Estimates, from a fitted model

Columns: ML-estimated bulk modulus [GPa]; ML-estimated Young's modulus E [GPa]; ML-estimated total thermal conductivity [W/(m K)]
InHoO3, 167, 173, 9.5
Au0.28Ag0.72Sb2, 66, 63, 13.8
SrSb4S7, 31.9, 43.4, 0.91
ReO4, 15.8, 25.8, 3.54
OsS3, 70, 122, 12.1
RuPb0.94Ba0.06O3, 182, 157, 2.65
In0.539Ta3Se1.6Te2.4, 72, 81, 1.39
GeCdH10C2, 10.5, 15.5, 1.61
Ho2Si3H18, 33.3, 56, 2.77
CdB2S4, 55, 75, 3.22
MoLa6O12, 120, 143, 2.12
Pnma AgCaF3, 68, 66, 1.26
AlDy2C4, 133, 193, 12.1
Br0.4Cl1.6O7, 12.3, 18.3, 1.94
Mo3Sb6.32Te0.68, 113, 156, 3.67
Pm-3m LaO6, 36.1, 42.4, 1.56
In2TiBa7As8, 38.6, 55, 0.81
EuAgBi2, 45.4, 48.9, 14.4
CuP2C3I3F33, 11.6, 16.8, 1.07
scandium iodide (R-3), 14.0, 24.2, 1.23
FeCoOsRe, 312, 425, 38.3
PdCrSbO6, 165, 195, 8.4
CrOF, 126, 181, 8.3
SmV2CNb, 135, 163, 16.7